| compound | space group | case | method | result |
|---|---|---|---|---|
| amorphous Mg63Al25Sb12 oxide | - | - | an ML model of a learned potential | density 3.31 g/cm³ |
| niobium diantimonide | Fddd | (011) surface | ML-DFT (r2SCAN) | work function 4.64 eV |